Approximate values: calculated results with some random noise added.

The pairing energy (positive if bound) for neutral pair from neutral constituents obtained with approximate hybrid DFT (HSE06) for interstitial O next to interstitial O in diamond cubic Si (Fd-3m) is 0.1 eV.
The approximate hybrid DFT (HSE06) metastable trap depth E_c − E_t (3−/2−) for the Ge–O complex (Ge_Zr–O_i) in m-O2Zr is 0.8 eV.
Entry for the lithium interstitial defect at the interface formed by Si0.5Ge0.5 on the (001) face of germanium (2D concentration of 1.55×10¹⁴ atoms per cm²) (remark: the alloy is an ordered stand-in): approximate DFT (r2SCAN) E(impurity at interface) − E(impurity in bulk Ge) = about -0.1 eV.
The approximate hybrid DFT (HSE06) pairing energy (positive if bound) for (In_Cd–In_Cd)[2+] formed from In_Cd[+] + In_Cd[+] for the In–In complex (In_Cd–In_Cd) in zinc blende CdTe (F-43m) is about -0.18 eV.
This section concerns the Li–Mn complex (Li_Ga–Mn_Ga) in wurtzite GaN, whose trap level E_t − E_v (−/0) in approximate hybrid DFT (HSE06) is about 1.18 eV.
For the pairing energy (positive if bound) for neutral pair from neutral constituents of the P–vacancy complex (P_Si–V_N) in β-N4Si3 (remark: P_Si–v_N can rearrange into a lower defect), approximate hybrid DFT (HSE06) yields about 3.45 eV.
For tetragonal LuVO4(100)/rhombohedral NiBr2(0001), the conduction band offset (LuVO4 relative to NiBr2) at the approximate r2SCAN+rVV10 with HSE06 band edges level of theory is about -0.06 eV.
With exchange and correlation described by approximate r2SCAN+rVV10 with HSE06 band edges, the conduction band offset (PtSeS relative to PtTeS) for PtSeS on PtTeS is about 0.14 eV.
At the approximate DFT (r2SCAN) level, the partition energy in In0.25Ga0.75N relative to GaN for an interstitial fluorine atom at the interface of In0.25Ga0.75N grown on (0001)-oriented GaN (2D concentration of 2.85×10¹⁴ atoms per cm²) is -0.78 eV.
For the N–vacancy complex (N_O–V_O) in cassiterite (O2Sn), the trap level E_t − E_v (+/2+) expected from approximate PBE0 is 1.73 eV.
Our approximate HSE06 + spin-orbit coupling estimate of the conduction band offset (Si relative to Si0.0625Ge0.9375) for the Ge0.9375Si0.0625/Si heterojunction on a (001) Si substrate is about -0.50 eV.
Entry for the C–Zr complex (C_O–Zr_Ga) in monoclinic Ga2O3 (remark: C_O–Zr_Ga(+4) has rearranged away from the named sites; C_O–Zr_Ga(+4) may not be converged): approximate hybrid DFT (HSE06) metastable trap depth E_c − E_t (3+/4+) = about 2.24 eV.
As for orthorhombic NiGe(001)/cubic Bi4Si3O12(100) (remark: this method failed a lab check: a barrier's change between two metals on one substrate), the barrier height Φ_Bp with approximate r2SCAN+rVV10 with HSE06 band edges comes out at 3.11 eV.
The approximate hybrid DFT (HSE06) data give the E(impurity at interface) − E(impurity in bulk Ge) for the chlorine interstitial defect at the interface formed by Si0.5Ge0.5 on the (001) face of germanium (2D concentration of 1.55×10¹⁴ atoms per cm²) (remark: the alloy is an ordered stand-in) as -0.1 eV.
Entry for a film of In0.8La0.2O1.5 on 1L MoTe2 (remark: a learned potential made the glass; this method failed its lab check): approximate r2SCAN with hybrid band edges valence band offset (MoTe2 relative to In0.8La0.2O1.5) = about 1.37 eV.
Result for S_Si at the a-Ti0.62Si0.38/Si contact (sample 2, plane 1, site 1, neighbours: 2 Ti, 5 Si), approximate HSE06 + spin-orbit coupling level, Φ_Bn shift: 0.1 eV.
As for orthorhombic Bi2SiO5(100)/tetragonal AlGaAs2(112) [zincblende (110)], the valence band offset (Bi2SiO5 relative to AlGaAs2) with approximate r2SCAN+rVV10 with HSE06 band edges comes out at -2.1 eV.
Approximate DFT (r2SCAN) predicts the energy to transfer the dopant from the In0.25Ga0.75N interior to the interface for the Be-on-Ga or Be-on-In substitutional defect at the interface of In0.25Ga0.75N on (0001) GaN (2D concentration of 0.95×10¹⁴ atoms per cm²) to be 0.15 eV.
